Machine-learning estimates, not calculations

calcium selenide (100) with a tetragonal yttrium disilicide (001) overlayer by ML-estimated r2SCAN+rVV10 (remark: this method failed a lab check: work of separation) -> interfacial work of separation 0.52 J/m2
P63/mmc WS2(0001) on Fm-3m Xe(111) by ML-estimated r2SCAN+rVV10 -> interfacial work of separation 0.13 J/m2
copper(110) with a Pt2B(10-10) overlayer by ML-estimated r2SCAN+rVV10 -> interfacial work of separation 3.04 J/m2
I41/amd SrCu2O2(100) on Pnna BiTaO4(010) by ML-estimated r2SCAN+rVV10 -> interfacial work of separation 1.09 J/m2
CaAg(001) with a TiIr3(110) overlayer by ML-estimated r2SCAN+rVV10 -> interfacial work of separation 3.31 J/m2
I4/mmm WSi2(101) on I4/mcm Co2B(101) by ML-estimated r2SCAN+rVV10 -> interfacial work of separation 4.02 J/m2
Mo(110) on NiSi(210) (MnP structure) by ML-estimated r2SCAN+rVV10 (remark: this method has passed no lab check, and failed one on pairs that react) -> interfacial work of separation 4.01 J/m2
Pnma Co2Si(100) on Fd-3m Bi2Ir2O7(100) by ML-estimated r2SCAN+rVV10 -> interfacial work of separation 2.71 J/m2